These calculated values have been blurred a little, so none is exact

Q: What does approximate HSE06 give for magnesium at a gallium site beside beryllium in place of one gallium atom in wurtzite GaN [P63mc] (remark: the host may rearrange around Be_Ga–Mg_Ga(+1))?
A: The +1/-1 thermodynamic level (from VBM) is 0.57 eV.